Surrogate-model predictions (not first-principles results).

Crystal & Method & Remark & Density [g/cm³] \\
\hline
amorphous As71Nb15Ti14 oxide & ML-r2SCAN+rVV10 & a learned potential made the glass & 4.08 \\
melt-quenched amorphous Ni$_{64}$La$_{36}$ & ML-DFT (r2SCAN) & a learned potential made the glass & 7.60 \\
amorphous Si42Mg42B16 oxynitride with 35% N & ML-r2SCAN+rVV10 & a learned potential made the glass & 2.73 \\
amorphous Fe28W41B21Al10 & ML-DFT (r2SCAN) & a learned potential made the glass & 12.68 \\
amorphous Ge71Sr29 oxide & ML-r2SCAN+rVV10 & a learned potential made the glass & 4.35 \\
amorphous Y83Al17 oxide & ML-r2SCAN+rVV10 & a learned potential made the glass & 4.86 \\
glassy Sn$_{45}$Sb$_{21}$Se$_{34}$ & ML-r2SCAN+rVV10 & a learned potential made the glass & 5.72 \\
amorphous Co48Nb20Ta14As18 & ML-DFT (r2SCAN) & a learned potential made the glass & 10.10 \\
amorphous Al40B25Si22Ti13 oxide & ML-r2SCAN+rVV10 & a learned potential made the glass & 2.66 \\
amorphous Ge29Sb27S44 & ML-r2SCAN+rVV10 & a learned potential made the glass & 4.23 \\
melt-quenched amorphous Mn$_{40}$Co$_{38}$Ta$_{12}$Ti$_{10}$ & ML-DFT (r2SCAN) & a learned potential made the glass & 8.69 \\
glassy Zn$_{45}$Sb$_{4}$Se$_{25}$S$_{26}$ & ML-r2SCAN+rVV10 & a learned potential made the glass & 4.51 \\
glassy 67.4SiO$_{2}$·16.3B$_{2}$O$_{3}$·12.8CaO·3.5BaO & ML-r2SCAN+rVV10 & a learned potential made the glass & 2.39 \\
amorphous Sn71Al18In11 oxide & ML-r2SCAN+rVV10 & a learned potential made the glass & 6.19 \\
melt-quenched amorphous Ni$_{79}$Y$_{9}$Fe$_{6}$B$_{6}$ & ML-DFT (r2SCAN) & a learned potential made the glass & 8.12 \\
melt-quenched amorphous Zr$_{44}$Ca$_{40}$Cu$_{16}$ & ML-DFT (r2SCAN) & a learned potential made the glass & 3.80 \\